Surrogate-model predictions for known or invented materials (not first-principles results)

* TiCuSn(110) surface (F-43m): ML-r2SCAN meta-GGA (r2SCAN) adsorption energy for *H -0.80 eV
* CoRu (Pmma), (100) surface: an ML model of the study of adsorption in HSE06+D4 (starting from r2SCAN's structures) energy of adsorption of CO from the D4-corrected HSE06 hybrid functional -2.28 eV
* MnNi2Pt3(113) surface (P4/mmm): ML-RPBE DFT (RPBE) adsorption energy for O* 0.37 eV
* CdCr6Se8(10-14) surface (R-3): ML-r2SCAN meta-GGA (r2SCAN) adsorption energy for *C 3.56 eV
* TiMoSn4(101) surface (I4/mcm): ML-RPBE RPBE E_ad(CO) -1.54 eV
* GaInO3(100) surface (C2/m): an ML model of the study of adsorption in HSE06+D4 (starting from r2SCAN's structures) energy of adsorption of OH from the D4-corrected HSE06 hybrid functional 2.57 eV
* Sm2NiN(101) surface (Pnma): ML-RPBE DFT (RPBE) adsorption energy for N* -1.20 eV
* Ag(210) surface (Fm-3m): ML-r2SCAN meta-GGA (r2SCAN) adsorption energy for *N 2.11 eV
* Ni2Al3(0001) surface (P-3m1): ML-RPBE DFT (RPBE) adsorption energy for H* -0.29 eV
* Hf2TiAg (P4/mmm), (111) surface: an ML model of the study of adsorption in HSE06 (starting from r2SCAN's structures) adsorption energy E_ads of OH calculated with the HSE06 hybrid functional -2.43 eV
* SrPtBi(100) surface (F-43m): ML-r2SCAN meta-GGA (r2SCAN) adsorption energy for *O 0.20 eV
* La2HfPd4Pt(021) surface (Pmmm): ML-r2SCAN OH adsorption energy (r2SCAN) -2.04 eV
* TiNbSnO3(210) surface (Pnna): an ML model of the study of adsorption in HSE06+D4 (starting from r2SCAN's structures) energy change on hydrogen adsorption using the HSE06 hybrid functional with Grimme's D4 dispersion -0.65 eV
* Ti3Pd2HgBN2(0001) surface (P-3m1): ML-RPBE RPBE E_ad(CO) -0.46 eV
* LaRhGa2(131) surface (Cmmm): ML-r2SCAN meta-GGA (r2SCAN) adsorption energy for *H -0.55 eV
* Tc3N2(02-21) surface (R-3m): ML-RPBE DFT (RPBE) adsorption energy for Cl* -1.40 eV
* Tl2Mn2CrS6(001) surface (C2/m): ML-RPBE DFT (RPBE) adsorption energy for H* 0.33 eV
* Mg4Ta6Mo6In2N9(001) surface (C2/m): an ML model of the study of adsorption in HSE06+D4 (starting from r2SCAN's structures) energy change on oxygen adsorption using the HSE06 hybrid functional with Grimme's D4 dispersion -0.23 eV
* TiBiSb (I4/mmm), (103) surface: ML-RPBE DFT (RPBE) adsorption energy for H* -0.08 eV
* Co2FeIn(100) surface (Cmce): ML-r2SCAN meta-GGA (r2SCAN) adsorption energy for *S -2.14 eV
* Ti2NbNi2Zn2(0001) surface (R-3m): ML-r2SCAN meta-GGA (r2SCAN) adsorption energy for *H -0.62 eV
* LaPd6Si3(20-1) surface (P2_1/c): ML-r2SCAN meta-GGA (r2SCAN) adsorption energy for *S -2.09 eV
* CaTi4N5(310) surface (I4/m): ML-RPBE DFT (RPBE) adsorption energy for N* 0.77 eV
* K2IrO3(10-1) surface (C2/m): ML-RPBE RPBE E_ad(OOH) 3.26 eV